Machine-learning estimates, not calculations

Calculations on the Ar(100)/monoclinic Al2O3(100) interface with surrogate r2SCAN+rVV10 yield an ideal work of separation (W_sep) of 0.17 J/m2. Calculations on the Co2FeAl(100)/LaSF(001) interface with surrogate r2SCAN+rVV10 (remark: this method failed a lab check: work of separation) yield an ideal work of separation (W_sep) of 2.64 J/m2. Calculations on the LuMg(100)/rhombohedral CuAlO2(01-12) interface with surrogate r2SCAN+rVV10 (remark: this method failed a lab check: work of separation) yield an ideal work of separation (W_sep) of 2.16 J/m2. With surrogate r2SCAN+rVV10, we obtain for the Pt2Si(101)/K2O(111) interface (remark: this method failed a lab check: work of separation) an ideal work of separation (W_sep) of 0.74 J/m2. Calculations on the YSe(100)/HfSe3(001) interface with surrogate r2SCAN+rVV10 (remark: this method failed a lab check: work of separation) yield an ideal work of separation (W_sep) of 1.47 J/m2. With surrogate r2SCAN+rVV10, we obtain for the Rh(111)/Al(110) interface an ideal work of separation (W_sep) of 4.68 J/m2. Calculations on the rhombohedral Ga2O3(0001)/Sr4P2O(101) interface with surrogate r2SCAN+rVV10 yield an ideal work of separation (W_sep) of 2.08 J/m2. Calculations on the MgCl2(0001)/Ta2O5(100) interface with surrogate r2SCAN+rVV10 yield an ideal work of separation (W_sep) of 0.24 J/m2.